Machine-learning estimates, not calculations

At the ML-estimated HSE level, a Zn–Na defect pair (Zn_{W}–Na_{W}) in tungstenite (tungsten(IV) sulfide) (space group P63/mmc) shows a binding energy (positive if they attract) (Na_W(-1) + Zn_W(0) + h⁺ → Na_W–Zn_W(0)) of 1.52 eV.
According to surrogate HSE, a Te–P defect pair (Te_{O}–P_{O}) in ceria (ceric oxide) (space group Fm-3m) has a binding energy (positive if they attract) (P_O(+1) + Te_O(0) → P_O–Te_O(+1)) of 1.48 eV.
According to ML-HSE, a Co–Sr defect pair (Co_{i}–Sr_{Si}) in diamond cubic elemental silicon has a binding energy (positive if they attract) (Sr_Si(0) + Co_i(+1) → Sr_Si–Co_i(+1)) of 0.91 eV.
According to ML-HSE, a P–Ga defect pair (P_{B}–Ga_{B}) in c-boron nitride has a binding energy (positive if they attract) (Ga_B(-1) + P_B(0) → Ga_B–P_B(-1)) of 0.76 eV.
At the estimated HSE level, a N–Mg defect pair (N_{i}–Mg_{Ge}) in alpha-quartz germanium(IV) oxide (remark: shallow levels aren't counted) shows a transition level above valence band (-1/-2) of 4.86 eV.
At the ML-predicted HSE level, a S–Hf defect pair (S_{O}–Hf_{La}) in hexagonal lanthanum sesquioxide shows a binding energy (positive if they attract) (Hf_La(+1) + S_O(0) → Hf_La–S_O(+1)) of 0.63 eV.
At the ML-estimated HSE level, a Si–As defect pair (Si_{O}–As_{In}) in InGaZnO4 (indium gallium zinc oxide) (space group P2/m) (an ordered alloy) shows a binding energy (positive if they attract) (Fermi level at mid-gap) of 0.65 eV.
At the ML-predicted HSE level, a Mg–Be defect pair (Mg_{C}–Be_{Si}) in 4H-carborundum shows a binding energy (positive if they attract) (Be_Si(-1) + Mg_C(+2) → Be_Si–Mg_C(+1)) of 3.36 eV.
According to surrogate r²SCAN, O migration by the interstitial mechanism in GaAs (space group F-43m) (zinc-blende, charge 0) has a migration barrier of 1.96 eV.
At the ML-HSE level, a Si–Li defect pair (Si_{N}–Li_{Ga}) in wurtzite gallium mononitride (space group P63mc) shows a binding energy (positive if they attract) (Li_Ga(-1) + Si_N(0) → Li_Ga–Si_N(-1)) of 1.96 eV.
According to estimated HSE, a vacancy of Y next to interstitial Li in cubic Y2O3 (space group Ia-3) (remark: shallow levels aren't counted) has a transition level above valence band (+1/-2) of 1.42 eV.
According to surrogate r²SCAN, Sn hopping between interstitial positions in zinc-blende gallium(III) antimonide (neutral) has a migration barrier of 0.77 eV.